{"formula": "amorphous In58Hf32Fe10 oxide", "xc": "ML-r2SCAN+rVV10", "remark": "a learned potential made the glass", "volumetric mass density [g/cm^3]": 7.63}
{"formula": "glassy 32.8Nb2O5-19.8Al2O3-30.5MgO-16.8SrO (mol%)", "xc": "ML-r2SCAN+rVV10", "remark": "a learned potential made the glass", "volumetric mass density [g/cm^3]": 4.18}